{"formula": "SrCN2", "sg": "R-3m, No. 166", "case": "point defect Ru_Sr", "xc": "ML-r2SCAN with HSE06 band edges", "remark": "further charges may be stable", "charge-state transition level (0/+) referenced to the VBM [eV]": 1.41}
{"formula": "Ag2BeGeSe4", "sg": "I-4, No. 82", "case": "point defect F_Se", "xc": "ML-HSE", "remark": "further charges may be stable", "charge-state transition level (0/+) referenced to the VBM [eV]": 0.65}
{"formula": "In4Hf3O12", "sg": "P-1, No. 2", "case": "point defect Va_O", "xc": "ML-HSE", "remark": "further charges may be stable", "charge-state transition level (0/+) referenced to the VBM [eV]": 3.34}
{"formula": "YWB4", "sg": "Pbam, No. 55", "case": "point defect Be_B", "xc": "ML-HSE", "remark": "further charges may be stable", "charge-state transition level (0/+) referenced to the VBM [eV]": 0.01}
{"formula": "Zn8TeSe7", "sg": "F-43m, No. 216", "case": "point defect Er_Zn", "xc": "ML-r2SCAN with HSE06 band edges", "remark": "further charges may be stable; 4f levels left out", "charge-state transition level (0/+) referenced to the VBM [eV]": 2.10}
{"formula": "SrS", "sg": "Fm-3m", "case": "Cr on Sr's site", "xc": "ML-HSE", "remark": "further charges may be stable", "charge-state transition level (0/+) referenced to the VBM [eV]": 1.28}
{"formula": "GeSb2Te4", "sg": "R3m, No. 160", "case": "point defect H_i", "xc": "ML-HSE", "remark": "further charges may be stable", "charge-state transition level (0/+) referenced to the VBM [eV]": 0.30}
{"formula": "SrGe7BN11", "sg": "Pc, No. 7", "case": "point defect Tb_Sr", "xc": "ML-HSE", "remark": "further charges may be stable; 4f levels left out", "charge-state transition level (0/+) referenced to the VBM [eV]": 3.43}